Estimated by a model fitted to DFT

ML-r2SCAN+rVV10 predicts that Fm-3m ThN(111) on I4/mcm Nb5Ge3(101) has a work of separation of 3.17 J/m². ML-r2SCAN+rVV10 predicts that the Bi (0001) [R-3m]/Sr2NBr (0001) [R-3m] interface (remark: this method failed a lab check: work of separation) has a work of separation of 0.24 J/m². ML-r2SCAN+rVV10 predicts that the NaInSe2 (11-20) [R-3m]/LaScO3 (001) [Pnma] interface has a work of separation of 1.4 J/m². ML-r2SCAN+rVV10 predicts that the Ni3Sn4 (100) [C2/m]/MgO (100) [Fm-3m] interface (remark: this method failed a lab check: work of separation) has a work of separation of 1.06 J/m². ML-r2SCAN+rVV10 gives Fm-3m Pt(100) on Fm-3m Ca(111) a work of separation of 4 J/m². ML-r2SCAN+rVV10 gives the Nb3Ge (100) [Pm-3n]/YZn (110) [Pm-3m] interface a work of separation of 3.23 J/m². ML-r2SCAN+rVV10 predicts that the HfTe5 (010) [Cmcm]/MoSi2 (101) [I4/mmm] interface has a work of separation of 0.7 J/m². ML-r2SCAN+rVV10 predicts that the BaNbO3 (100) [Pm-3m]/Ca4P2O (001) [I4/mmm] interface (remark: this method failed a lab check: work of separation) has a work of separation of 1.19 J/m².